Surrogate-model predictions

{"formula": "P-3m1 PtSe2(0001) on I41/amd MoB(001)", "xc": "ML-predicted r2SCAN+rVV10", "interfacial work of separation [J m⁻²]": 1.4}
{"formula": "orthorhombic Cr3C(001)/orthorhombic AlGaN2(110) [wurtzite (10-10)] interface", "xc": "ML-predicted r2SCAN+rVV10", "remark": "this method failed a lab check: work of separation", "interfacial work of separation [J m⁻²]": 4}
{"formula": "hexagonal SrPd5(0001)/cubic Al(111) interface", "xc": "ML-predicted r2SCAN+rVV10", "interfacial work of separation [J m⁻²]": 4.4}
{"formula": "hexagonal Ta2GaC(0001)/triclinic Nb2Se9(001) interface", "xc": "ML-predicted r2SCAN+rVV10", "remark": "this method failed a lab check: work of separation", "interfacial work of separation [J m⁻²]": 3.1}
{"formula": "Fm-3m ZrB12(100) on I41/a CaMoO4(001)", "xc": "ML-predicted r2SCAN+rVV10", "remark": "this method failed a lab check: work of separation", "interfacial work of separation [J m⁻²]": 1.5}
{"formula": "cubic YSe(100)/cubic LaPt2(100) interface", "xc": "ML-predicted r2SCAN+rVV10", "interfacial work of separation [J m⁻²]": 2}
{"formula": "orthorhombic Pd3Te2(010)/tetragonal ZrO2(001) interface", "xc": "ML-predicted r2SCAN+rVV10", "remark": "this method failed a lab check: work of separation", "interfacial work of separation [J m⁻²]": 0.7}
{"formula": "I4/mmm In(101) on Cmce CoGe2(111)", "xc": "ML-predicted r2SCAN+rVV10", "interfacial work of separation [J m⁻²]": 1.5}
{"formula": "hexagonal TiB2(0001)/cubic YPt3(111) interface", "xc": "ML-predicted r2SCAN+rVV10", "interfacial work of separation [J m⁻²]": 5.6}
{"formula": "P63mc MoN(10-10) on Fm-3m Fe3Si(110)", "xc": "ML-predicted r2SCAN+rVV10", "interfacial work of separation [J m⁻²]": 3.8}
{"formula": "cubic BaF2(111)/trigonal SrMg2As2(0001) interface", "xc": "ML-predicted r2SCAN+rVV10", "interfacial work of separation [J m⁻²]": 1.2}
{"formula": "cubic NiMnSb(110)/rhombohedral Sb2Te2Se(0001) interface", "xc": "ML-predicted r2SCAN+rVV10", "remark": "this method failed a lab check: work of separation", "interfacial work of separation [J m⁻²]": 0.7}
{"formula": "P4/mmm TiAlN2(001) [rock salt (100)] on Fd-3m ZrW2(111)", "xc": "ML-predicted r2SCAN+rVV10", "interfacial work of separation [J m⁻²]": 3.5}
{"formula": "cubic YPt3(110)/cubic TbZn(110) interface", "xc": "ML-predicted r2SCAN+rVV10", "interfacial work of separation [J m⁻²]": 4.2}
{"formula": "F-43m AlSb(111)B on Fm-3m RaF2(111)", "xc": "ML-predicted r2SCAN+rVV10", "interfacial work of separation [J m⁻²]": 0.9}
{"formula": "tetragonal Y2BiO2(001)/rhombohedral NaInS2(10-14) interface", "xc": "ML-predicted r2SCAN+rVV10", "remark": "this method failed a lab check: work of separation", "interfacial work of separation [J m⁻²]": 1.9}
{"formula": "cubic SrTl(111)/cubic Na(110) interface", "xc": "ML-predicted r2SCAN+rVV10", "interfacial work of separation [J m⁻²]": 0.8}
{"formula": "orthorhombic ScSi(010)/hexagonal MgB2(10-11) interface", "xc": "ML-predicted r2SCAN+rVV10", "interfacial work of separation [J m⁻²]": 2}
{"formula": "P63/mmc Ti3Al(0001) on P4/nmm SrHCl(001)", "xc": "ML-predicted r2SCAN+rVV10", "remark": "this method failed a lab check: work of separation", "interfacial work of separation [J m⁻²]": 0.7}
{"formula": "cubic Co2FeAl(111)/cubic GaP(111)A interface", "xc": "ML-predicted r2SCAN+rVV10", "remark": "this method failed a lab check: work of separation", "interfacial work of separation [J m⁻²]": 3.2}
{"formula": "cubic ZrRh3(110)/rhombohedral Th3N4(0001) interface", "xc": "ML-predicted r2SCAN+rVV10", "remark": "this method failed a lab check: work of separation", "interfacial work of separation [J m⁻²]": 2.4}
{"formula": "hexagonal Dy(0001)/rhombohedral HgIn(01-12) interface", "xc": "ML-predicted r2SCAN+rVV10", "interfacial work of separation [J m⁻²]": 2.2}
{"formula": "I4/m Nb5Se4(100) on P4132 Ta3Al2C(100)", "xc": "ML-predicted r2SCAN+rVV10", "interfacial work of separation [J m⁻²]": 1.8}
{"formula": "orthorhombic NiGe(101)/orthorhombic Ca2SiO4(100) interface", "xc": "ML-predicted r2SCAN+rVV10", "remark": "this method failed a lab check: work of separation", "interfacial work of separation [J m⁻²]": 0.8}